A fitted model's guesses (not first-principles results).

Formula; Symmetry; System; Functional; Remark; Acceptor level (0/−) above Ev [eV]
V₂Po₃Se₈; Pbam; substitutional silicon impurity at the vanadium site (Si_V); ML-r²SCAN with HSE06 band edges; further charges may be stable; 0.54
Al₂MgGeF₄; Pmn2₁; aluminum on the magnesium site (Al_Mg); ML-DD-RSH-CAM; further charges may be stable; 2.77
Ag₂MgGeTe₄; I-42m; substitutional aluminum impurity at the tellurium site (Al_Te); ML-DD-RSH-CAM; further charges may be stable; 0.74
BaTiO2(O2); Pna21; N on O's site; ML-DD-RSH-CAM; further charges may be stable; 3.90
AgAlSe2; I-42d; Mg on Al's site; ML-r²SCAN with HSE06 band edges; further charges may be stable; 0.19
BaHf(BO₃)₂; R-3c; substitutional potassium impurity at the barium site (K_Ba); ML-DD-RSH-CAM; further charges may be stable; 1.84
Zn₂SnSiP₄; I-4; substitutional niobium impurity at the tin site (Nb_Sn); ML-HSE06; further charges may be stable; 1.38
SiS2; Ibam; Al on Si's site; ML-HSE06; further charges may be stable; 0.70
Ga7BN8; Cm; Be on B's site; ML-r²SCAN with HSE06 band edges; further charges may be stable; 0.41
MgAl₂S₄; Pnma; sulfur vacancy (V_S); ML-HSE06; further charges may be stable; 3.91
TlBa₃N₃; P6₃/m; nitrogen self-interstitial (Nᵢ); ML-r²SCAN with HSE06 band edges; further charges may be stable; 1.03
AlGaS₃; Cmc2₁; sulfur on the aluminum site (S_Al); ML-DD-RSH-CAM; further charges may be stable; 1.74
C10H8Cl4O6U; C2/c; H vacancy; ML-r²SCAN+rVV10 with HSE06 band edges; further charges may be stable; 3.44
wurtz-stannite Ag₂ZnSiS₄; -; substitutional phosphorus impurity at the silicon site (P_Si); ML-HSE06; further charges may be stable; 1.89
ZrRhSb; F-43m; O on Sb's site; ML-HSE06; further charges may be stable; 0.61
SrMg₃TiN₄; I4₁/a; substitutional aluminum impurity at the titanium site (Al_Ti); ML-HSE06; further charges may be stable; 0.47
Sc₂O₂S; P6₃/mmc; substitutional nitrogen impurity at the oxygen site (N_O); ML-HSE06; further charges may be stable; 0.31
Ba₃S₄I₂; C2/c; substitutional selenium impurity at the iodine site (Se_I); ML-r²SCAN+rVV10 with HSE06 band edges; further charges may be stable; 0.81
MgAl₂O₄; Pnma; substitutional carbon impurity at the oxygen site (C_O); ML-HSE06; further charges may be stable; 2.92
BiCuS₂; Pnma; substitutional nitrogen impurity at the sulfur site (N_S); ML-HSE06; further charges may be stable; 0.06
Zn4TeSe3; P-43m; Sb on Se's site; ML-r²SCAN+rVV10 with HSE06 band edges; further charges may be stable; 0.64
Ca6GaN5; P63/mcm; Mg on Ga's site; ML-r²SCAN with HSE06 band edges; further charges may be stable; 0.70
ordered InAs₀.₇₅P₀.₂₅; Pmm2; substitutional magnesium impurity at the indium site (Mg_In); ML-r²SCAN+rVV10 with HSE06 band edges; further charges may be stable; 0.02
La₃BiSe₅S; P2₁/m; substitutional nitrogen impurity at the sulfur site (N_S); ML-DD-RSH-CAM; further charges may be stable; 0.06
BaNbSbO₆; P-31c; substitutional vanadium impurity at the niobium site; ML-r²SCAN with HSE06 band edges; further charges may be stable; 3.15
PHF₄; Pnma; substitutional scandium impurity at the phosphorus site (Sc_P); ML-r²SCAN with HSE06 band edges; further charges may be stable; 5.25
Ca₂TaN₃; C2/m; substitutional carbon impurity at the nitrogen site (C_N); ML-HSE06; further charges may be stable; 0.50
Cd₃Te₂Se; Cc; substitutional nitrogen impurity at the selenium site (N_Se); ML-HSE06; further charges may be stable; 0.03
TiCu₂Ag₂GeTe₄S₂; C2/c; substitutional arsenic impurity at the tellurium site (As_Te); ML-DD-RSH-CAM; further charges may be stable; 0.08
Rb₃La₂AuS₄; P2₁/m; sulfur on the lanthanum site (S_La); ML-HSE06; further charges may be stable; 0.54
ordered Ga₀.₅Al₁.₅O₃; R-3; substitutional nitrogen impurity at the oxygen site (N_O); ML-HSE06; further charges may be stable; 2.67
BeGa₂GeN₄; Pna2₁; nitrogen on the germanium site (N_Ge); ML-r²SCAN with HSE06 band edges; further charges may be stable; 2.68